# Values estimated by a neural network for real and hypothetical materials

Formula	Functional	Remark	n-type Schottky barrier [eV]
ThSe (100) (Fm-3m)/CaF2 (111) (Fm-3m) Schottky contact	ML-r2SCAN+rVV10 with HSE06 band edges	this method failed a lab check	1.54
Pm-3m YZn(110) on Ia-3 In2O3(100)	ML-r2SCAN+rVV10 with HSE06 band edges	this method failed a lab check	-0.61
Ta (110) (Im-3m)/MgCN2 (01-12) (R-3m) Schottky contact	ML-r2SCAN+rVV10 with HSE06 band edges	this method failed a lab check	1.80
Mo2C (010) (Pbcn)/BiGaO3 (001) (Pcca) Schottky contact	ML-r2SCAN+rVV10 with HSE06 band edges	this method failed a lab check	0.80
Ca (111) (Fm-3m)/Bi2Te2Se (0001) (R-3m) Schottky contact	ML-r2SCAN+rVV10 with HSE06 band edges	this method failed a lab check	-0.78
Cu3Sn (001) (Pmmn)/B6P (10-11) (R-3m) Schottky contact	ML-r2SCAN+rVV10 with HSE06 band edges	this method failed a lab check	1.61
Au (111) (Fm-3m)/ScN (100) (Fm-3m) Schottky contact	ML-r2SCAN+rVV10 with HSE06 band edges	this method failed a lab check	0.17
Sb (0001) (R-3m)/V2O5 (001) (P2_1/m) Schottky contact	ML-r2SCAN+rVV10 with HSE06 band edges	this method failed a lab check	0.35
NdGa2 (10-11) (P6/mmm)/NaCl (100) (Fm-3m) Schottky contact, lattice match 2	ML-r2SCAN+rVV10 with HSE06 band edges	this method failed a lab check; 4f levels left out	1.94
Ti2Se (110) (Pnnm)/Bi12GeO20 (110) (I23) Schottky contact	ML-r2SCAN+rVV10 with HSE06 band edges	this method failed a lab check	0.95
BaNbO3 (100) (Pm-3m)/ZnTe (110) (F-43m) Schottky contact	ML-r2SCAN+rVV10 with HSE06 band edges	this method failed a lab check	0.58
CuSe2 (010) (Pnnm)/BaSrTi2O6 (100) (I4mm) [perovskite (110)] Schottky contact	ML-r2SCAN+rVV10 with HSE06 band edges	this method failed a lab check	0.97
TaS2 (0001) (P6_3/mmc)/TiNiSn (110) (F-43m) Schottky contact	ML-r2SCAN+rVV10 with HSE06 band edges	this method failed a lab check	-0.08
Pt (111) (Fm-3m)/PbSe (100) (Fm-3m) Schottky contact	ML-r2SCAN+rVV10 with HSE06 band edges	this method failed a lab check	-0.02
I4/mcm Ni2B(110) on P21/c Ag2GeS3(001)	ML-r2SCAN+rVV10 with HSE06 band edges	this method failed a lab check	0.77
Pm-3m TiTc(110) on Fm-3m Na2S(111)	ML-r2SCAN+rVV10 with HSE06 band edges	this method failed a lab check	0.40
Ti (0001) (P6_3/mmc)/BSb (110) (F-43m) Schottky contact	ML-r2SCAN+rVV10 with HSE06 band edges	this method failed a lab check	0.89
BaMoO3 (100) (Pm-3m)/MgF2 (100) (P4_2/mnm) Schottky contact	ML-r2SCAN+rVV10 with HSE06 band edges	this method failed a lab check	2.24
CoGa3 (001) (P4_2/mnm)/C (100) (Fd-3m) Schottky contact, lattice match 3	ML-r2SCAN+rVV10 with HSE06 band edges	this method failed a lab check	4.47
Cr (100) (Im-3m)/CaPtO3 (011) (Cmcm) Schottky contact	ML-r2SCAN+rVV10 with HSE06 band edges	this method failed a lab check	1.65
Pm-3n Nb3Te(110) on P212121 Ag2GeO3(011)	ML-r2SCAN+rVV10 with HSE06 band edges	this method failed a lab check	-0.16
NbGa3 (112) (I4/mmm)/InVO4 (001) (Cmcm) Schottky contact	ML-r2SCAN+rVV10 with HSE06 band edges	this method failed a lab check	1.18
Co2Al9 (001) (P2_1/c)/In4Sn3O12 (01-1) (P-1) Schottky contact	ML-r2SCAN+rVV10 with HSE06 band edges	this method failed a lab check	-0.70
Pm-3m PrCd(100) on P42/mnm FeF2(001)	ML-r2SCAN+rVV10 with HSE06 band edges	this method failed a lab check; 4f levels left out	1.46
IrO2 (101) (P4_2/mnm)/Ag2MoO4 (111) (Fd-3m) Schottky contact	ML-r2SCAN+rVV10 with HSE06 band edges	this method failed a lab check	1.85
NiAl (110) (Pm-3m)/Li3N (10-10) (P6/mmm) Schottky contact	ML-r2SCAN+rVV10 with HSE06 band edges	this method failed a lab check	0.75
P4/nmm Ta2Se(001) on Fm-3m SrSe(100)	ML-r2SCAN+rVV10 with HSE06 band edges	this method failed a lab check	1.69
CuS2 (110) (Pa-3)/BaF2 (111) (Fm-3m) Schottky contact	ML-r2SCAN+rVV10 with HSE06 band edges	this method failed a lab check	4.61
P63/mmc Mo2GaC(0001) on R-3c AlF3(0001), fit 4	ML-r2SCAN+rVV10 with HSE06 band edges	this method failed a lab check	3.21
Nb (110) (Im-3m)/Ca3SiO (001) (Pnma) Schottky contact	ML-r2SCAN+rVV10 with HSE06 band edges	this method failed a lab check	0.65
NdCd (111) (Pm-3m)/NaNO3 (0001) (R-3c) Schottky contact	ML-r2SCAN+rVV10 with HSE06 band edges	this method failed a lab check; 4f levels left out	0.62
PtSn2 (110) (Fm-3m)/CaP (10-10) (P-62m) Schottky contact	ML-r2SCAN+rVV10 with HSE06 band edges	this method failed a lab check	0.50